BiSe<sub>6</sub>Tl<sub>3</sub>Y<sub>2</sub> (space group C2/m, #12) | ML-r2SCAN+rVV10 (remark: without LO-TO splitting) | highest zone-center phonon 188 cm⁻¹
BaSe<sub>5</sub>Si<sub>2</sub> (space group C2/c, #15) | ML-DFT (r2SCAN) (remark: without LO-TO splitting) | highest zone-center phonon 514 cm⁻¹
AlHSe<sub>2</sub> (space group Pm, #6) | ML-r2SCAN+rVV10 (remark: without LO-TO splitting) | highest zone-center phonon 1866 cm⁻¹
sodium metaplumbate (Na<sub>2</sub>PbO<sub>3</sub>) (space group Pnma, #62) | ML-DFT (r2SCAN) (remark: without LO-TO splitting) | highest zone-center phonon 571 cm⁻¹
MnIn2F6 (space group P-1) | ML-DFT (r2SCAN) (remark: without LO-TO splitting) | highest zone-center phonon 471 cm⁻¹
B<sub>4</sub>NiO<sub>10</sub>Y<sub>2</sub> (space group P2<sub>1</sub>/c, #14) | ML-r2SCAN+U (remark: without LO-TO splitting) | highest zone-center phonon 1161 cm⁻¹
Bi2MnSe4 (space group R-3m) | ML-r2SCAN+rVV10 (remark: without LO-TO splitting) | highest zone-center phonon 195 cm⁻¹
La3Sc20Sb2Ir5 (space group P-62m) | ML-DFT (r2SCAN) (remark: without LO-TO splitting) | highest zone-center phonon 261 cm⁻¹
LiMnSe<sub>3</sub> (space group P2<sub>1</sub>/c, #14) | ML-hybrid DFT (HSE06) (remark: without LO-TO splitting) | highest zone-center phonon 312 cm⁻¹
LiMoSiO4 (space group Pnma) | ML-DFT (r2SCAN) (remark: without LO-TO splitting) | highest zone-center phonon 1020 cm⁻¹
CdK<sub>2</sub>O<sub>7</sub>P<sub>2</sub> (space group C2/c, #15) | ML-DFT (r2SCAN) (remark: without LO-TO splitting) | highest zone-center phonon 1175 cm⁻¹
Cd6GaB3Te12 (space group C2) | ML-r2SCAN+rVV10 (remark: without LO-TO splitting) | highest zone-center phonon 643 cm⁻¹
Ba<sub>2</sub>F<sub>6</sub>Fe (space group P-1, #2) | ML-r2SCAN+U (remark: without LO-TO splitting) | highest zone-center phonon 439 cm⁻¹
GaGe<sub>8</sub>Sb<sub>7</sub>Te<sub>20</sub> (space group Pm, #6) | ML-r2SCAN+rVV10 (remark: without LO-TO splitting) | highest zone-center phonon 187 cm⁻¹
SnTi (space group P2<sub>1</sub>3, #198) | ML-DFT (r2SCAN) (remark: without LO-TO splitting) | highest zone-center phonon 255 cm⁻¹
Ba<sub>5</sub>Ga<sub>9</sub>Nb<sub>2</sub>Zn<sub>4</sub>Zr<sub>2</sub> (space group Pm, #6) | ML-DFT (r2SCAN) (remark: without LO-TO splitting) | highest zone-center phonon 256 cm⁻¹
Ge<sub>4</sub>Ni<sub>2</sub>O<sub>14</sub>SiSn (space group P2<sub>1</sub>, #4) | ML-DFT (r2SCAN) (remark: without LO-TO splitting) | highest zone-center phonon 966 cm⁻¹
F<sub>7</sub>I<sub>2</sub>Zr (space group C2/c, #15) | ML-DFT (r2SCAN) (remark: without LO-TO splitting) | highest zone-center phonon 579 cm⁻¹
H<sub>2</sub>Mn<sub>2</sub>O<sub>6</sub>S (space group C2/c, #15) | ML-r2SCAN+U (remark: without LO-TO splitting) | highest zone-center phonon 3642 cm⁻¹
MnO<sub>6</sub>Si<sub>2</sub>Sr (space group C2/c, #15) | ML-r2SCAN+U (remark: without LO-TO splitting) | highest zone-center phonon 1039 cm⁻¹
GeO<sub>6</sub>TiW (space group P1, #1) | ML-r2SCANh (remark: without LO-TO splitting) | highest zone-center phonon 916 cm⁻¹
Al4Tl2CdTeAs4S (space group C2/c) | ML-DFT (r2SCAN) (remark: without LO-TO splitting) | highest zone-center phonon 418 cm⁻¹
Ba8CS6 (space group Fm-3m) | ML-r2SCAN+rVV10 (remark: without LO-TO splitting) | highest zone-center phonon 278 cm⁻¹
CdK<sub>2</sub>S<sub>2</sub>SiTe<sub>2</sub> (space group Fmm2, #42) | ML-r2SCANh (remark: without LO-TO splitting) | highest zone-center phonon 479 cm⁻¹
Mg2Be3SeS4 (space group Cmc21) | ML-DFT (r2SCAN) (remark: without LO-TO splitting) | highest zone-center phonon 598 cm⁻¹
AlMg<sub>2</sub>O<sub>4</sub> (space group Cmmm, #65) | ML-r2SCAN+U (remark: without LO-TO splitting) | highest zone-center phonon 707 cm⁻¹
AsF<sub>5</sub>Sr (space group C2/c, #15) | ML-DFT (r2SCAN) (remark: without LO-TO splitting) | highest zone-center phonon 590 cm⁻¹
C<sub>2</sub>N<sub>3</sub>Nd<sub>15</sub>Tl<sub>5</sub> (space group P-1, #2) | ML-DFT (r2SCAN) (remark: without LO-TO splitting) | highest zone-center phonon 521 cm⁻¹
C<sub>7</sub>H<sub>18</sub>N<sub>2</sub> (space group Cmc2<sub>1</sub>, #36) | ML-DFT (r2SCAN) (remark: without LO-TO splitting) | highest zone-center phonon 3238 cm⁻¹
PtTaTe<sub>5</sub> (space group Cmcm, #63) | ML-DFT (r2SCAN) (remark: without LO-TO splitting) | highest zone-center phonon 205 cm⁻¹
HfMgO<sub>6</sub>Y<sub>2</sub> (space group Pnma, #62) | ML-hybrid DFT (HSE06) (remark: without LO-TO splitting) | highest zone-center phonon 723 cm⁻¹
SrMnSeO6 (space group P312) | ML-r2SCAN+U (remark: without LO-TO splitting) | highest zone-center phonon 706 cm⁻¹